| Crystal | Symmetry | Functional | Total infrared intensity [km/mol] |
|---|---|---|---|
| Nb$_{2}$Sr$_{2}$O$_{7}$ | Cmc2$_{1}$ | ML-r²SCAN | 15323 |
| ULi$_{4}$O$_{5}$ | I4/m | ML-r²SCAN and HSE06 | 7443 |
| TiZrSr$_{2}$N$_{4}$ | P2$_{1}$ | ML-r²SCAN | 11853 |
| Li2HgV2O7 | P-1 | ML-r²SCAN | 9823 |